Estimates, from a fitted model

Columns: ML-estimated shear modulus [gigapascals]; ML-estimated enthalpy of formation ΔH_f [eV/at.]; ML-estimated bulk modulus K [gigapascals]
FeMoN2 is 140 -0.40 260
Mn₃Al₂Co₃O₁₂ is 90 -2.14 190
Ru₀.₇₅Pd₀.₂₅ is 140 0.03 270
PdFeF₆ is 26 -1.95 24
CdCl₄SO₆ is 7.2 -0.62 14
V₃GeC₂ is 130 -0.54 220
VLa₃O₇ (space group #63) is 50 -3.48 100
S₅Te₂ is 10 0.00 15
Ti₃ZrCa₉S₁₇ is 28 -2.02 55
O5PB2 is 38 -2.54 44
Hg₂MgSeO₆ is 27 -1.18 69
NbTiNi is 61 -0.26 170
Zn₆Sm₂Si₃ is 62 -0.44 80
GaTi₂O is 78 -1.65 170
MoGeZr is 100 -0.65 170
Hf0.15Zr0.85 is 39 -0.07 90
Dy₀.₈AlCr₁.₂C (space group #194) is 90 -0.40 130
NaTmH4 is 30 -0.50 41
Nb₄O₃ is 110 -1.88 240
Nb₄Y₃Yb₃O₁₉ is 72 -3.53 160
lanthanum gallium garnet is 59 -2.85 140
La2P6Ir3O24 is 41 -2.32 90
HgSc₄Te₆Se is 23 -1.24 43
Pd0.95P0.05 is 45 -0.07 190